Surrogate-model predictions

Calculations on the (112) facet of LaPt2Ge2 in I4/mmm with ML-DFT (r2SCAN) yield a work function Φ of 4.0 eV.
With ML-DFT (r2SCAN), we obtain for Al48Hf11O94(CO2) in C2/m a predicted electronic band gap of 4.5 eV.
With ML-DFT (r2SCAN), we obtain for the (01-12) surface of YTmGaGeOs2 in R3 a work function Φ of 3.6 eV.
Calculations on a β-Al1.5In0.25Ga0.25O3/β-Al1.25In0.5Ga0.25O3 heterostructure, (010) orientation, at the in-plane lattice constant of β-Al0.5In0.25Ga1.25O3 with an ML model of a dielectric-dependent hybrid+SOC (remark: this method failed a lab check) yield a conduction-band edge of β-Al1.25In0.5Ga0.25O3 above that of β-Al1.5In0.25Ga0.25O3 of -0.6 eV.
Calculations on a P_i center in Sr3BP3 in P4/mbm with ML-r2SCAN+rVV10 with HSE06 band edges (remark: further charges may be stable) yield an acceptor ionization energy (0/−) of 0.7 eV.
Calculations on the (11-23) facet of Ca2NCl in R-3m with ML-DFT (r2SCAN) yield an E_surf of 0.6 J m⁻².
With ML-r2SCAN+rVV10, we obtain for arsenic-selenium glass (36 at.% As and 64 at.% Se) (remark: a learned potential made the glass) a mass density of 4.4 g/cm^3.
Calculations on Sr2Zr2In3Ru2O3F7 in I4/mmm with ML-hybrid DFT (HSE06) yield a high-frequency dielectric constant ε_∞ of 6.1.
Calculations on CoPt2Te6 in P-31m with ML-DFT (r2SCAN) yield a bulk modulus K of 47 GPa.
With ML-r2SCAN+rVV10 with HSE06 band edges, we obtain for a film of CsCl-type TbZn(110) on tetragonal ZnGeAs2(110) (remark: this method failed a lab check; 4f levels left out) an n-SBH of 0.4 eV.
With ML-r2SCAN with HSE06 band edges, we obtain for an Er_Hg center in ordered Hg0.5Cd0.5O in R-3m (remark: further charges may be stable; 4f levels left out) an ε(+/0) − E_v of 1.6 eV.
Calculations on W(110) on LaAlO3(10−10) (rhombohedral perovskite structure) with ML-r2SCAN+rVV10 (remark: this method failed a lab check) yield a work of separation of 1.6 J m⁻².